Learned estimates of DFT results for real and hypothetical materials

When RbSn2VBr8 (space group P-1) is calculated with ML-r2SCAN+U+rVV10, the electron band mass is 10.8 mₑ.